Calculated results with some random noise added

approximate HSE06 run on alpha-quartz SiO2 in P3221, As on Si's site next to Zr on Si's site (remark: the host may rearrange around As_Si–Zr_Si(-1)) finished: binding energy (positive if they attract) (As_Si(-1) + Zr_Si(0) → As_Si–Zr_Si(-1)) = 1.11 eV
approximate HSE06 run on hexagonal GeO2, vacancy–H complex (Va_O–H_i) (remark: the host may rearrange around H_i(-1)) finished: binding energy (positive if they attract) (Fermi level at the conduction band's bottom) = 0.39 eV
approximate HSE06 run on diamond cubic Si, Se–F complex (Se_Si–F_i) finished: binding energy (positive if they attract) (Fermi level at mid-gap) = 1.35 eV
approximate HSE06 run on 4H-SiC, Ga–Sc complex (Ga_Si–Sc_Si) finished: binding energy (positive if they attract) (Ga_Si(0) + Sc_Si(0) → Ga_Si–Sc_Si(0)) = 0.53 eV
approximate HSE06 run on bixbyite In2O3 in Ia-3, Ge on In's site next to N on O's site (remark: the host may rearrange around Ge_In–N_O(+5); Ge_In–N_O(+5) may not be converged) finished: binding energy (positive if they attract) (Ge_In(+1) + N_O(+4) → Ge_In–N_O(+5)) = -1.05 eV
approximate HSE06 run on beta-Si3N4, Al–B complex (Al_Si–B_Si) finished: binding energy (positive if they attract) (Al_Si(0) + B_Si(0) → Al_Si–B_Si(0)) = 0.72 eV
approximate HSE06 run on HfO2 in Pca21, La on Hf's site next to Si on Hf's site (remark: some electrons of La_Hf–Si_Hf(-3) may be the host's own) finished: binding energy (positive if they attract) (La_Hf(-1) + Si_Hf(-2) → La_Hf–Si_Hf(-3)) = -0.68 eV
approximate HSE06 run on β-Ga2O3 in C2/m, Cl–Zn complex (Cl_O–Zn_Ga) finished: binding energy (positive if they attract) (Fermi level at mid-gap) = 1.17 eV
approximate HSE06 run on wurtzite AlN in P63mc, B on Al's site next to a vacancy of N (remark: B_Al–v_N can rearrange into a lower defect) finished: binding energy (positive if they attract) (B_Al(0) + v_N(0) → B_Al–v_N(0)) = 0.44 eV
approximate HSE06 run on CuAu-I ordered In0.5Ga0.5As in P-4m2, Si–Zn complex (Si_Ga–Zn_Ga), an ordered alloy finished: binding energy (positive if they attract) (Si_Ga(+1) + Zn_Ga(-1) → Si_Ga–Zn_Ga(0)) = 0.24 eV
approximate HSE06 run on zinc-blende AlAs, Si–vacancy complex (Si_Al–Va_As) (remark: Si_Al–v_As can rearrange into a lower defect) finished: binding energy (positive if they attract) (Si_Al(+1) + v_As(+1) → Si_Al–v_As(+2)) = -0.04 eV
approximate HSE06 run on zinc-blende GaP, Cd–vacancy complex (Cd_Ga–Va_Ga) (remark: Cd_Ga–v_Ga(0) can rearrange into a lower defect; the host may rearrange around Cd_Ga–v_Ga(0); Cd_Ga–v_Ga can rearrange into a lower defect; v_Ga can rearrange into a lower defect) finished: binding energy (positive if they attract) (between neutral defects) = 1.37 eV